Output of a DFT surrogate for materials that may not exist (not first-principles results).

Within an ML model of the study of a defect (r2SCAN, against HSE06's band edges, with one trapped carrier's self-interaction removed), the Iᵢ defect in orthorhombic germanium dioxide (GeO₂) (space group Pbca) (remark: further charges may be stable) is found to have an E_form (mid-gap Fermi level, growth conditions favoring the defect) of 8.6 eV.

Within ML-r2SCAN+rVV10 with HSE06 band edges, the Sn_Te defect in tetragonal ordered Mg₀.₂₅Cd₀.₇₅Te (space group I4̄2m) (in the growth that favours it most) (remark: further charges may be stable) is found to have an E_form (E_F at midgap) of 2.1 eV.

The V_Fe defect in tetragonal Bi₂FePtTi₂ (space group I4̄2d) (in the growth that favours it most) was studied in ML-r2SCAN with HSE06 band edges (remark: further charges may be stable), where its E_form (E_F at midgap) equals 0.9 eV.

Within ML-r2SCAN with HSE06 band edges, the Au_As defect in tetragonal As₂Mg₄Se₃Sn (space group I4̄m2) (in the growth that favours it most) (remark: further charges may be stable) is found to have an E_form (E_F at midgap) of 1.9 eV.

Interstitial Ru in InGa2Sb3 (space group Cc) (in the growth that favours it most) was studied in ML-r2SCAN+rVV10 with HSE06 band edges (remark: further charges may be stable), where its E_form (E_F at midgap) equals 3.0 eV.

The Caᵢ defect in zinc blende magnesium sulfide (in the growth that favours it most) was studied in ML-r2SCAN with HSE06 band edges (remark: further charges may be stable), where its E_form (E_F at midgap) equals 1.1 eV.

The In_Ru defect in monoclinic ordered RuSe₀.₅S₁.₅ (space group P2₁) was studied in an ML model of the study of a defect (r2SCAN, against HSE06's band edges) (remark: further charges may be stable), where its E_form (mid-gap Fermi level, growth conditions favoring the defect) equals 1.5 eV.

The Hᵢ defect in cubic Br₃Li₃O₁₆TaTl₉ (space group I4̄3m) (in the growth that favours it most) was studied in ML-r2SCAN with HSE06 band edges (remark: further charges may be stable), where its E_form (E_F at midgap) equals -0.4 eV.

Within ML-r2SCAN with HSE06 band edges, the Nᵢ defect in monoclinic Ga₂N₃Si (space group P2₁/c) (in the growth that favours it most) (remark: further charges may be stable) is found to have an E_form (E_F at midgap) of 4.5 eV.

The Cl_S defect in orthorhombic Cd₂SSe₂Zn (space group Cmc2₁) (in the growth that favours it most) was studied in ML-r2SCAN+rVV10 with HSE06 band edges (remark: further charges may be stable), where its E_form (E_F at midgap) equals -0.1 eV.

The Liᵢ defect in monoclinic Se₈Sn₂Zr₃ (space group C2/m) (in the growth that favours it most) was studied in ML-r2SCAN+rVV10 with HSE06 band edges (remark: further charges may be stable), where its E_form (E_F at midgap) equals -0.1 eV.

The O_Se defect in monoclinic Mg₆SSe₅ (space group C2/m) (in the growth that favours it most) was studied in ML-r2SCAN with HSE06 band edges (remark: further charges may be stable), where its E_form (E_F at midgap) equals 1.4 eV.

The Li_Zn defect in tetragonal As₄BeSi₂Zn (space group I4̄) (in the growth that favours it most) was studied in ML-r2SCAN with HSE06 band edges (remark: further charges may be stable), where its E_form (E_F at midgap) equals 0.2 eV.

The In_S defect in orthorhombic calcium indium sulfide (CaIn₂S₄) (space group Cccm) (in the growth that favours it most) was studied in ML-r2SCAN with HSE06 band edges (remark: further charges may be stable), where its E_form (E_F at midgap) equals 2.1 eV.

The Al_Zn defect in tetragonal ordered ZnSe₀.₂S₀.₈ (space group I4̄m2) (in the growth that favours it most) was studied in ML-r2SCAN with HSE06 band edges (remark: further charges may be stable), where its E_form (E_F at midgap) equals -0.2 eV.

The Ba_Sc defect in rhombohedral scandium borate (ScBO₃) (space group R3̄c) (in the growth that favours it most) was studied in ML-r2SCAN with HSE06 band edges (remark: further charges may be stable), where its E_form (E_F at midgap) equals 3.0 eV.

The V_Ag defect in monoclinic AgLi₂PS₆Sn (space group P2₁) (in the growth that favours it most) was studied in ML-r2SCAN with HSE06 band edges (remark: further charges may be stable), where its E_form (E_F at midgap) equals 0.2 eV.

Within ML-r2SCAN with HSE06 band edges, the V_Dy defect in cubic Dy₂GeO₅ (space group P2₁3) (in the growth that favours it most) (remark: further charges may be stable) is found to have an E_form (E_F at midgap) of 2.8 eV.

The Au_In defect in monoclinic In₄O₈Sn (space group C2/m) was studied in an ML model of the study of a defect (r2SCAN, against HSE06's band edges) (remark: further charges may be stable), where its E_form (mid-gap Fermi level, growth conditions favoring the defect) equals 2.4 eV.

Within ML-r2SCAN with HSE06 band edges, the Hᵢ defect in monoclinic BiGaIr₂S₆ (space group P2₁/m) (in the growth that favours it most) (remark: further charges may be stable) is found to have an E_form (E_F at midgap) of 1.5 eV.

Within ML-r2SCAN with HSE06 band edges, Si on Zn's site in ZnSiP2 (space group I-42d) (in the growth that favours it most) (remark: further charges may be stable) is found to have an E_form (E_F at midgap) of 0.8 eV.

Within ML-r2SCAN+rVV10 with HSE06 band edges, the V_O defect in orthorhombic Mg₄O₃Se (space group Pmn2₁) (in the growth that favours it most) (remark: further charges may be stable) is found to have an E_form (E_F at midgap) of 0.8 eV.

Within ML-r2SCAN+rVV10 with HSE06 band edges, the N_Te defect in monoclinic Nb₂SiTe₄ (space group P2₁/c) (in the growth that favours it most) (remark: further charges may be stable) is found to have an E_form (E_F at midgap) of 3.1 eV.

Within ML-r2SCAN with HSE06 band edges, Ti on Ta's site in Ba4Ta2O9 (space group P63/m) (in the growth that favours it most) (remark: further charges may be stable) is found to have an E_form (E_F at midgap) of 0.0 eV.

Mg on Ga's site in Ga2SiSe (space group I-42d) (in the growth that favours it most) was studied in ML-r2SCAN with HSE06 band edges (remark: further charges may be stable), where its E_form (E_F at midgap) equals 1.7 eV.

The Cl_O defect in triclinic Cu₂O₄W (space group P1̄) (in the growth that favours it most) was studied in ML-r2SCAN with HSE06 band edges (remark: further charges may be stable), where its E_form (E_F at midgap) equals 2.0 eV.

Within ML-r2SCAN with HSE06 band edges, Br on Cl's site in Hg2P3Cl (space group C2/c) (in the growth that favours it most) (remark: further charges may be stable) is found to have an E_form (E_F at midgap) of 0.1 eV.

Zr on Y's site in YSc3O6 (space group Ia-3) (in the growth that favours it most) was studied in ML-r2SCAN with HSE06 band edges (remark: further charges may be stable), where its E_form (E_F at midgap) equals -1.8 eV.

The Cu_S defect in rhombohedral Cu₃LiS₈Tc₆Te₃ (space group R3̄c) (in the growth that favours it most) was studied in ML-r2SCAN with HSE06 band edges (remark: further charges may be stable), where its E_form (E_F at midgap) equals 1.9 eV.

Hf vacancy in Rb4Hf3Te8 (space group R-3m) (in the growth that favours it most) was studied in ML-r2SCAN with HSE06 band edges (remark: further charges may be stable), where its E_form (E_F at midgap) equals 1.1 eV.

The Ag_Se defect in monoclinic As₂Se₃Si₃ (space group P2₁) (in the growth that favours it most) was studied in ML-r2SCAN+rVV10 with HSE06 band edges (remark: further charges may be stable), where its E_form (E_F at midgap) equals 1.7 eV.

Ge on P's site in CaP3 (space group C2/m) (in the growth that favours it most) was studied in ML-r2SCAN with HSE06 band edges (remark: further charges may be stable), where its E_form (E_F at midgap) equals 0.5 eV.